Surrogate-model predictions

[ML-r2SCAN+rVV10] triclinic C16Li22SZr in P-1: estimated band gap = 0.1 eV